{"formula": "AgSO3", "sg": "C2", "case": "(201) surface", "xc": "ML-r2SCAN", "ionization potential [eV]": 6.79}
{"formula": "hafnium tantalum niobium nitride (Hf3TaNb2N3)", "sg": "Pm", "xc": "ML-PBEsol+SOC", "resistivity at 300 K [μΩ cm]": 26.8}
{"formula": "yttrium platinum telluride (Y4PtTe3)", "sg": "P2/c", "xc": "ML-r2SCAN+rVV10", "formation energy [eV per atom]": -1.52}
{"formula": "intermetallic Mg3GaIn2", "sg": "Imm2", "xc": "ML-r2SCAN", "formation energy [eV per atom]": -0.08}
{"formula": "RbBr(100)/Cu2GeS3(010) stack", "xc": "ML-r2SCAN+rVV10 with HSE06 band edges", "valence offset (film less substrate) [eV]": -1.79}
{"formula": "Si15.2Y13.2W5.4O66.3 glass", "xc": "ML-r2SCAN", "remark": "a learned potential made the glass", "static dielectric constant": 10.0}
{"formula": "glassy cobalt-zirconium-boron-phosphorus (76 at.% Co, 6 at.% Zr, 10 at.% B and 8 at.% P)", "xc": "ML-r2SCAN", "remark": "a learned potential made the glass; the modulus is about 15% above a fully relaxed glass's", "Young's modulus [GPa]": 160}
{"formula": "rubidium sodium protactinium sulfide (Rb2NaPaS4)", "sg": "P2/m", "xc": "ML-r2SCAN+rVV10", "hole mass [m_e]": 1.69}